Calculated results with some random noise added

approximate HSE predicts that the P_Si-F_i complex in zinc-blende Si0.5Ge0.5 (modeled as an ordered alloy) (remark: P_Si(+1) can rearrange into a lower defect; F_i can rearrange into a lower defect) has a binding energy for P_Si^{1+} + F_i^{1-} → (P_Si-F_i)^{0} (positive means attraction) of 0.36 eV. approximate r²SCAN predicts that interstitial La diffusion in polar orthorhombic hafnium dioxide (triply positive) (remark: In r2SCAN a form with the displaced host atom further from the guest, or the host further rearranged, lies up to 0.3 eV below the lowest compact form; The r2SCAN search in 96 sites also met a path whose top is at only about 2.9 eV) has an E_mig along [0 0 1] of 2.89 eV. approximate HSE predicts that Ge on Y's site next to Zr on Y's site in cubic Y2O3 in Ia-3 has a (2-/1-) charge transition level above the VBM of 5.13 eV. approximate HSE predicts that the P_Si-V_O complex in zircon-type ZrSiO4 has a binding energy for P_Si^{1+} + V_O^{0} → (P_Si-V_O)^{1+} (positive means attraction) of 1 eV. approximate HSE predicts that the Sn_Ga-V_Ga complex in cubic gallium(III) arsenide (remark: Sn_Ga–v_Ga can rearrange into a lower defect) has a (1-/0) charge transition level above the VBM of 0.09 eV. approximate HSE predicts that the V_Se-H_i complex in 2H-tungsten(IV) selenide in P63/mmc, No. 194 has a binding energy for EF at the CBM (positive means attraction) of 2.29 eV. approximate HSE gives N on O's site next to a vacancy of O in θ-Al2O3 in C2/m (remark: a lower state of N_O–v_O(+2) may be missing) a (2+/3+) charge transition level above the VBM of 0.73 eV. approximate HSE predicts that the P_C-O_i complex in 4H-carborundum has a binding energy for EF at the CBM (positive means attraction) of 0.76 eV. approximate HSE predicts that the Sn_Si-H_i complex in c-elemental silicon has a (1-/1+) charge transition level above the VBM of 0.3 eV. approximate HSE predicts that the Si_Ge-H_i complex in diamond-cubic germanium in Fd-3m, No. 227 has a binding energy for EF at the VBM (positive means attraction) of 0.3 eV. approximate HSE gives the C_Ga-Mg_Ga complex in wurtzite gallium(III) nitride a binding energy for EF at the CBM (positive means attraction) of 0.43 eV. approximate HSE predicts that the Ca_Zr-Nb_Zr complex in monoclinic zirconium oxide in P21/c, No. 14 (remark: the host may rearrange around Ca_Zr–Nb_Zr(+1); the host may rearrange around Ca_Zr(0)) has a binding energy for Ca_Zr^{0} + Nb_Zr^{1+} → (Ca_Zr-Nb_Zr)^{1+} (positive means attraction) of 0.7 eV. approximate r²SCAN gives Sn migration by the interstitial mechanism in InP in F-43m (zinc-blende, charge 0) a 3D migration barrier of 0.59 eV. approximate r²SCAN gives interstitial O diffusion in fluorite-type cobalt disilicide a 3D migration barrier of 1.16 eV. approximate HSE predicts that interstitial H diffusion in rock-salt magnesia (singly positive) has a 3D migration barrier of 0.63 eV. approximate HSE gives the As_C-V_C complex in cubic carbon in Fd-3m, No. 227 a (0/1+) charge transition level above the VBM of 0.54 eV.